ML estimates for materials that may not exist (not simulated directly).

β-(In0.125Ga0.875)2O3/β-AlIn0.25Ga0.75O3 interface, (001) orientation, at the in-plane lattice constant of β-Al0.75In0.25GaO3 by an ML model of a dielectric-dependent hybrid+SOC (remark: this method failed a lab check) => ΔEv (β-In0.25Ga1.75O3 relative to β-AlIn0.25Ga0.75O3) 0.15 eV
LaInO3/KTaO3 interface, (001) orientation, at the in-plane lattice constant of BiScO3 by an ML model of a dielectric-dependent hybrid+SOC (remark: this method failed a lab check) => ΔEv (LaInO3 relative to KTaO3) 0.17 eV
PbHfO3/Sr0.5Pb0.5Hf0.75Ti0.25O3 interface, (001) orientation, at the in-plane lattice constant of KNbO3 by an ML model of a dielectric-dependent hybrid+SOC (remark: this method failed a lab check) => ΔEv (PbHfO3 relative to Sr0.5Pb0.5Hf0.75Ti0.25O3) -0.15 eV
Sr0.5Ca0.5SnO3/AgTaO3 interface, (001) orientation, at the in-plane lattice constant of KNbO3 by an ML model of a dielectric-dependent hybrid+SOC (remark: this method failed a lab check) => ΔEv (Sr0.5Ca0.5SnO3 relative to AgTaO3) -1.23 eV
LaGaO3/CaZr0.75Ti0.25O3 interface, (001) orientation, at the in-plane lattice constant of SrSnO3 by an ML model of a dielectric-dependent hybrid+SOC (remark: this method failed a lab check) => ΔEv (LaGaO3 relative to CaZr0.75Ti0.25O3) 0.31 eV
Sr0.5Pb0.5ZrO3/CaZrO3 interface, (001) orientation, at the in-plane lattice constant of SrTiO3 by an ML model of a dielectric-dependent hybrid+SOC (remark: this method failed a lab check) => ΔEv (Sr0.5Pb0.5ZrO3 relative to CaZrO3) 1.38 eV
BiScO3/Sr0.5Pb0.5Hf0.75Sn0.25O3 interface, (001) orientation, at the in-plane lattice constant of Sr0.5Ca0.5Zr0.75Ti0.25O3 by an ML model of a dielectric-dependent hybrid+SOC (remark: this method failed a lab check) => ΔEv (BiScO3 relative to Sr0.5Pb0.5Hf0.75Sn0.25O3) 0.12 eV
β-Al0.5In0.5GaO3/β-Al0.25In0.25Ga1.5O3 on β-Al2O3(010) by an ML model of a dielectric-dependent hybrid+SOC (remark: this method failed a lab check) => ΔEv (β-Al0.5In0.5GaO3 relative to β-Al0.25In0.25Ga1.5O3) 0.25 eV
NaTa0.25Sb0.75O3/PbSnO3 interface, (001) orientation, at the in-plane lattice constant of PrScO3 by an ML model of a dielectric-dependent hybrid+SOC (remark: this method failed a lab check) => ΔEv (NaTa0.25Sb0.75O3 relative to PbSnO3) -0.98 eV
β-Al0.75In0.5Ga0.75O3/β-Ga2O3 interface, (001) orientation, at the in-plane lattice constant of β-Al1.5In0.5O3 by an ML model of a dielectric-dependent hybrid+SOC (remark: this method failed a lab check) => ΔEv (β-Al0.75In0.5Ga0.75O3 relative to β-Ga2O3) 0.10 eV
Ba0.5Sr0.5Hf0.25Sn0.75O3/CaHfO3 interface, (001) orientation, at the in-plane lattice constant of Ba0.5Ca0.5Hf0.5Ti0.5O3 by an ML model of a dielectric-dependent hybrid+SOC (remark: this method failed a lab check) => ΔEv (Ba0.5Sr0.5Hf0.25Sn0.75O3 relative to CaHfO3) -0.29 eV
PbHfO3/AgTa0.25Sb0.75O3 interface, (001) orientation, at the in-plane lattice constant of La0.5Y0.5Sc0.5Lu0.5O3 by an ML model of a dielectric-dependent hybrid+SOC (remark: this method failed a lab check) => ΔEv (PbHfO3 relative to AgTa0.25Sb0.75O3) 0.34 eV
SrZr0.25Ge0.75O3/PbTiO3 interface, (001) orientation, at the in-plane lattice constant of BaSn0.75Ge0.25O3 by an ML model of a dielectric-dependent hybrid+SOC (remark: this method failed a lab check) => ΔEv (SrZr0.25Ge0.75O3 relative to PbTiO3) -0.99 eV
CaZrO3/NaSbO3 interface, (001) orientation, at the in-plane lattice constant of BaTiO3 by an ML model of a dielectric-dependent hybrid+SOC (remark: this method failed a lab check) => ΔEv (CaZrO3 relative to NaSbO3) 0.19 eV
β-Al1.5Ga0.5O3/β-Ga2O3 on β-Al0.5In0.25Ga1.25O3(001) by an ML model of a dielectric-dependent hybrid+SOC (remark: this method failed a lab check) => ΔEv (β-Al1.5Ga0.5O3 relative to β-Ga2O3) -0.26 eV
BiScO3/PbHfO3 interface, (001) orientation, at the in-plane lattice constant of SrTiO3 by an ML model of a dielectric-dependent hybrid+SOC (remark: this method failed a lab check) => ΔEv (BiScO3 relative to PbHfO3) 0.10 eV